Machine-learning estimates, not calculations

4H-SiC (space group P63mc), single N atom replacing C and one Na atom in an interstitial position side by side | ML-HSE06 (remark: shallow levels aren't counted) | transition level above valence band (+2/0): 2.66 eV